Approximate values from a learned model for known or invented materials:

With ML-r2SCAN, we obtain for SrTiNi3 (P3) a formation energy from the elements of -0.14 eV per atom.